Estimates, from a fitted model

ML-estimated lattice constant a (Mg2Si2As2OF2 [I4/mmm, no. 139]): 3.918 Å
Typical value at room temperature, ML-estimated stiffness coefficient C11 of O3Si7: 186 GPa